Estimates, from a fitted model

# ML-estimated band gap [eV]; ML-estimated ε_0
TaBaO2P: 1.06, 51
CuGa0.88In0.12Se2: 1.58, 11
PbLi4OC2H4Cl2: 3.70, 9
Sr3CaTe3.29S0.71: 3.29, 11
AsBa0.99CsHg0.01S4: 2.89, 10
In0.9Ga0.1P0.73Sb0.27: 0.94, 14
Bi2Te2.2Se0.8: 0.24, 100
MgLi2Se4Sn: 2.28, 7.8
Mg1.96Cd0.04GeO4: 5.90, 7.6
CuSnSbSe3: 0.83, 29
SrAlGaO4: 5.67, 9
KDySe2O6: 4.82, 9
Nd2BaNiS4.97Te0.03: 1.27, 21
Zr0.1Ti0.9S3: 1.07, 13
PtMnNd2O6: 1.47, 18
aluminum monoselenide (AlSe): 2.32, 8